Estimates, from a fitted model

compound | ML-estimated bandgap [electronvolts]
Bi$_4$BrCl$_3$S$_4$ 1.85
Cd$_{0.98}$Zn$_{0.02}$S 2.45
V$_3$NO$_{11}$Se$_2$ 2.35
Cs3BiBr6 2.94
Tl$_5$B$_2$SbSe$_9$ 1.42
W0.9Ge0.1Mo3S8 1.95
CuTi$_{0.5}$Sn$_{1.5}$S$_4$ 0.71
Al$_3$Te$_2$Se (C2/m, No. 12) 1.96
GaAs$_{0.09}$Sb$_{0.91}$ 0.65
RbAgVO3F (P-6m2) 2.54
rubidium hexafluorophosphate 10.19
InBiFe2O6 1.80
Er0.85Y0.15H2ClO2 6.08
Al$_{0.99}$In$_{0.01}$As 2.21
K$_2$SnY$_2$S$_4$ 1.95
I$_{0.98}$Br$_{0.02}$F$_5$ 4.30